Y2Ir3Ga [R-3m] by ML-r2SCAN meta-GGA -> solar energy absorption of an opaque layer 40 %